# Output of a DFT surrogate for materials that may not exist

When Os(0001)/SiC(110) (zinc blende structure) is calculated with ML-r2SCAN+rVV10 with HSE06 band edges, the barrier height ΦBn is 0.76 eV.
We ran ML-r2SCAN meta-GGA on the V_Tl (q = 0) defect in tetragonal TlAgBaZrSe₄ (space group I4̄) (Tl-rich limit) and found that its formation energy E_f is 1.44 eV.
We ran ML-r2SCAN with HSE06's shift on amorphous Ti60Si28Zr12 oxide (remark: a learned potential made the glass; this method failed a lab check) and found that its estimated Tauc bandgap Eg is 4.26 eV.
When tetragonal AgAl₃As₂Se₂ (space group P4̄m2) is calculated with ML-DD-RSH-CAM with spin-orbit coupling, the estimated band gap is 2.42 eV.
When CaMg2Ga3Bi4 (space group Cm) is calculated with ML-r2SCAN+rVV10, the estimated band gap is 0.00 eV.
When Ir and Si on each other's sites in Ir3Si (space group P-1) (charge: 0) is calculated with ML-r2SCAN meta-GGA, the close anti-site pair energy is 1.83 eV.
When Ge₂₇Sb₁₇Te₂₄S₃₂ glass is calculated with ML-r2SCAN+D3 (remark: a learned potential made the glass), the form. energy is -0.09 eV per atom.
When a-SiO₂/(Ac,Ga)Ox/a-HfO₂ (Ac:Ga = 75:25 in the interlayer) is calculated with ML-r2SCAN meta-GGA (remark: a learned potential made the glass; this method failed a lab check; the HfO2 is largely crystalline), the gate threshold voltage shift is -0.498 V.
We ran ML-r2SCAN meta-GGA on Ir with Ti in solid solution (800 K) and found that its GB segregation free energy is -0.20 eV.
When the (100) surface of tetragonal iron nickel boride Fe₂NiB (space group I4̄) is calculated with ML-RPBE, the N adsorption energy (RPBE) is -0.65 eV.
We ran ML-RPBE on the (10-1) surface of ThW6S8 (space group P1) and found that its RPBE adsorption energy of OH is -0.87 eV.
We ran ML-r2SCAN with HSE06's shift on amorphous W52Y48 oxynitride with 8% N (remark: a learned potential made the glass; this method failed a lab check) and found that its estimated Tauc bandgap Eg is 4.01 eV.
When C on Se's site in BiIn2Se4 (space group P4/nnc) (in the growth that favours it most) is calculated with ML-r2SCAN+rVV10 with HSE06 band edges (remark: further charges may be stable), the energy of defect formation with the Fermi level at the gap centre is 4.19 eV.
When Ge₂₆Sb₄Te₄₄S₂₆ glass is calculated with ML-r2SCAN+D3 (remark: a learned potential made the glass), the form. energy is -0.07 eV per atom.
When the (0001) surface of BeF2 (space group R-3m) is calculated with ML-r2SCAN+rVV10, the specific surface energy is 0.32 J/m2.
We ran ML-DFT (PBEsol) on Fe2AlB2 (space group Cmmm) and found that its room-temperature resistivity is 25.0 uOhm cm.
When the diamond(100)–ScAg₄ interface is calculated with ML-r2SCAN with HSE06 band edges (remark: this method failed a lab check), the barrier height ΦBn is 4.19 eV.
We ran ML-r2SCAN+rVV10 on I4122 CdAs2(100) on I4/mmm Sr2ZnN2(001) (remark: this method failed a lab check) and found that its work of separation is 0.87 J/m2.
When amorphous Si48S23Ta16Ti13 oxide is calculated with ML-r2SCAN+rVV10 (remark: a learned potential made the glass), the Young modulus is 63 GPa.
When amorphous Si96Sc4 oxynitride with 33% N is calculated with ML-r2SCAN meta-GGA (remark: a learned potential made the glass), the form. energy is -2.22 eV per atom.
We ran ML-r2SCAN meta-GGA on the (010) surface of monoclinic magnesium calcium oxide MgCa₂O₃ (space group Cc) (from the bulk band edges) and found that its ionization potential is 4.49 eV.
When monolayer PtSe₂ in contact with NbC(100) is calculated with ML-r2SCAN+rVV10 with HSE06 band edges (remark: this method failed a lab check), the barrier height ΦBn is 0.55 eV.
When La6Pd9Al5 (space group I4/mcm) is calculated with ML-r2SCAN meta-GGA, the compression modulus is 88 GPa.
We ran ML-r2SCAN+rVV10 on GaLiB2Te4 (space group I-42m) (remark: without LO-TO splitting) and found that its highest optical phonon frequency at Γ is 621 1/cm.
We ran ML-r2SCAN+U on trigonal barium nickel niobium oxide Ba₃NiNb₂O₉ (space group P3̄m1) and found that its shear modulus is 85 GPa.
We ran ML-r2SCAN meta-GGA on Ti3ZnC (space group P4/mbm) and found that its ħω_p is 2.47 eV.
We ran ML-r2SCAN meta-GGA on 34.3Y₂O₃·54SiO₂·11.7La₂O₃ glass (remark: a learned potential made the glass) and found that its form. energy is -3.47 eV per atom.
We ran ML-r2SCAN with HSE06 band edges on ScPd2Ga on c-BN(001) (remark: this method failed a lab check) and found that its barrier height ΦBn is 3.11 eV.
When C on N's site in MgGa2SiN4 (space group I-42m) is calculated with ML-r2SCAN with HSE06 band edges (remark: further charges may be stable), the (+/0) thermodynamic transition level above the valence band edge is 0.51 eV.
We ran ML-r2SCAN+rVV10 on Cmcm YGe(010) on Fm-3m KF(100) (remark: this method failed a lab check) and found that its work of separation is 0.53 J/m2.
When amorphous Si52Mn30La18 oxide is calculated with an ML model of a learned potential, the mass density is 3.44 g/cm3.
When orthorhombic scandium platinum nitride Sc₄Pt₂N₅ (space group Pmm2) is calculated with ML-r2SCAN meta-GGA, the estimated band gap is 0.00 eV.